1. Ba3YIn9O18 in P63/m, neutral Ba vacancy, Ba-rich: ML-r²SCAN unrelaxed formation energy 11.0 eV
2. La3RuPt2 in P4/mmm: ML-r²SCAN interband ε2 (3 eV) 13.1